Surrogate-model predictions for possibly hypothetical materials (not first-principles results).

## LaTiAsO2(10-14) surface in #166
ML-r2SCAN meta-GGA results
surface energy: 0.75 J/m^2

## V6Mg2Ge9As in #5
ML-r2SCAN meta-GGA results
B0: 129 GPa

## amorphous As92Y8 oxynitride with 33% N
an ML model of a learned potential results
mass density (ρ): 4.16 g/cm3

## GaAs/Si0.09375Ge0.78125Sn0.125, strained to GaAs (110)
ML-HSE06 with spin–orbit coupling results
remark: this method failed a lab check
ΔEv (GaAs relative to Si0.09375Ge0.78125Sn0.125): -0.77 eV

## Zn2OTe in #122, at 300 K
ML-r2SCAN meta-GGA results
isotopically pure lattice thermal conductivity: 7.1 W/(m K)

## SrPb2Cl6 in Pnma, (011) surface
ML-r2SCAN+rVV10 results
surface energy: 0.34 J/m^2

## In12Ge4Sb4Te19 in #15
ML-r2SCAN+rVV10 results
remark: without LO-TO splitting
highest-frequency Γ mode without LO–TO splitting: 196 cm^-1

## monolayer SnSe2 on Zr(0001)
ML-r2SCAN+rVV10 results
unrelaxed W_sep: 7.11 J/m^2

## monolayer HfS2 on PdBi2
ML-r2SCAN+rVV10 with HSE06 band edges results
remark: this method failed a lab check
ΦBn: 0.24 eV

## In0.1875Ga0.8125P0.5Sb0.5/GaAs1−xSbx (x = 0.25), strained to Al0.6875Ga0.3125P0.625Sb0.375 (110)
ML-HSE06 with spin–orbit coupling results
remark: this method failed a lab check
ΔEv (In0.1875Ga0.8125P0.5Sb0.5 relative to GaAs0.75Sb0.25): 0.10 eV

## Ga3Sn2WO9 in #1
ML-HSE06 hybrid DFT results
optical dielectric constant: 4.71

## Rb2Mg3Se4 in #6
ML-r2SCAN meta-GGA results
optical dielectric constant: 3.88

## NiP on AlN(000-1)
ML-r2SCAN with HSE06 band edges results
remark: this method failed a lab check
ΦBn: 2.12 eV

## ordered Ba0.75Sr0.25Si in #123
ML-r2SCAN meta-GGA results
modulus of rigidity: 24.1 GPa

## Ba3In8Ge3(103) surface in #71
ML-r2SCAN meta-GGA results
surface energy: 0.49 J/m^2

## Tl2Ga3GeS10 in #2
ML-HSE06 hybrid DFT results
estimated energy band gap: 2.18 eV

## InAs/Al0.8125Ga0.1875As0.4375Sb0.5625, strained to GaSb (001)
ML-HSE06 with spin–orbit coupling results
remark: this method failed a lab check
ΔEv (InAs relative to Al0.8125Ga0.1875As0.4375Sb0.5625): -0.13 eV

## Sr6Ca9Mg12Ge6N22 in #1
ML-r2SCAN meta-GGA results
estimated energy band gap: 0.63 eV

## YMn4BO11 in #58
ML-r2SCAN+U results
B0: 190 GPa

## Gd2Nb3Al4(011) surface in #62
ML-RPBE results
N adsorption energy (RPBE): -2.09 eV

## RuTe2 (100) [Pa-3] with a WSi2 (001) [I4/mmm] overlayer
ML-r2SCAN+rVV10 with HSE06 band edges results
remark: this method failed a lab check
ΦBn: -0.38 eV

## β-Sc2O3/β-(AlxGa1−x)2O3 (x = 0.75), strained to β-Al1.25Ga0.75O3 (010)
an ML model of a dielectric-dependent hybrid with spin–orbit coupling results
remark: this method failed a lab check
ΔEv (β-Sc2O3 relative to β-Al1.5Ga0.5O3): 0.34 eV

## ScIr2 in contact with Si (111)
ML-r2SCAN with HSE06 band edges results
remark: this method failed a lab check
ΦBn: 0.54 eV

## LaPdGa2Ge in #107
ML-r2SCAN meta-GGA results
estimated energy band gap: 0.00 eV